Estimates, from a fitted model

Each compound, then its ML-estimated energy gap [eV]
Ba4InAgO6, 3.00
Pr3MgIn3Sb2O15, 3.88
CrRbS2, 1.81
RbPO4, 5.58
Bi0.12Sb1.88Te3, 0.23
BaLi4(BO3)2, 6.37
In0.7Ga0.3Se (R3m), 1.43
Mn1.8Fe0.2O7, 1.63
K0.04Na0.46SnPb1.75Se4, 1.05
CdBi0.99Sc0.01BrO2, 2.85
Cu(SCO)2, 1.90
Ba2TaInTe6, 0.54
CdFeC4N4, 4.75
Ce(CuSe)3, 0.99
Si0.68Sn0.32, 0.80
AgYCr2S6, 1.06
Ag2EuSe4Sn (Ama2), 1.60
ScAu3(TeCl3)2, 2.11
LiHo(PO3)2, 6.67
CsSn0.53Hg0.47I3, 1.13
CuSbPbSe1.4S1.6, 1.04
Ba0.1HfPb0.9O3, 3.52
Sr2HoNa5S6, 3.43
Sr3Tl4S9, 1.91